Learned estimates of DFT results for materials that may not exist (not first-principles results).

ML-r2SCAN+rVV10 shifted to the HSE06 gap gives C2H8N8O6Sr (C2/c, #15) an onset of direct absorption at 1 per μm of 4.63 eV.

ML-r2SCAN+rVV10 gives As13 Ga11 Hf1 Zn1 (P1, #1) (at 300 K) a lattice thermal diffusivity of 8.8 mm²/s.

ML-r²SCAN gives BiAlCrN6 (P-31c) a states at Fermi level with spin-orbit coupling of 0.167 per eV per atom.

ML-r2SCAN+rVV10 with HSE06 band edges gives Ba3As14(010) covered by Ti(0001) (remark: this method failed a lab check) a hole barrier of 0.69 eV.

ML-r²SCAN predicts that Ag5 Sr8 (Pm-3m, #221) (remark: probably metallic, and in good metals electrons carry most of the heat) has a minimum lattice thermal conductivity of 0.288 W/(m K).

ML-r²SCAN gives Bi3 Cu1 Sb2 Sc1 Ti4 (P4/nmm, #129) an interband ε2 (3 eV) of 15.8.

ML-r2SCAN and PBEsol+U gives As2 Ba3 O3 S4 (P6_3, #173) a reflectance below the gap of 0.130.

ML-r²SCAN gives HfMg2TiV2Cu4N4 (P-3m1) a magnetisation of 0.008 T.

ML-r²SCAN gives Cu1 Hg2 (P6/mmm, #191) an interband ε2 (3 eV) of 11.7.

ML-r²SCAN gives Cr1 Ga1 N2 Ti6 (P4/mmm, #123) a log moment slope with log volume of 3.70.

ML-r²SCAN gives Cs1 La1 Na1 O5 Ta1 (P4/nmm, #129) an electron mass (along c) of 1.61 m_e.

ML-r²SCAN predicts that Li1 Nd1 S1 Se1 (R3m, #160) has a hole mass (in the ab plane) of 1.70 m_e.